Machine-learning estimates, not calculations

P6_3/mmc TiSe(10-10)/Pm-3m PdCu3(111) stack by ML-estimated r2SCAN+rVV10 -> work of separation 1.8 J/m²